- Al6CdSn2Pd2Au [R-3m, rhombohedral]: ML-r²SCAN C11 140 GPa
- CoS4F [P-1, triclinic]: ML-r2SCAN+rVV10 C11 77 GPa
- Y4SiC2Ca [P-6m2, hexagonal]: ML-r²SCAN C11 132 GPa
- Ti3Co10Mo2Au [P-62m, hexagonal]: ML-r²SCAN C11 319 GPa
- SrY5S6 [C2/m, monoclinic]: ML-r²SCAN C11 149 GPa
- La3Cu4Ag2 [C2/m]: ML-r²SCAN C11 85 GPa
- Sc2AsCl3 [C2/m, monoclinic]: ML-r²SCAN C11 40 GPa
- ZnIrGe [Ima2, orthorhombic]: ML-r²SCAN C11 263 GPa
- Si4H5LiO6 [P21, monoclinic]: ML-r2SCAN+rVV10 and r2SCAN C11 46 GPa
- Ba4RhZn3 [P4/mmm, tetragonal]: ML-r²SCAN C11 47 GPa
- Ba3Sn5Ge6Te14 [I4122, tetragonal]: ML-r2SCAN+rVV10 C11 57 GPa
- Mg2ThO [F-43m, cubic]: ML-r²SCAN C11 115 GPa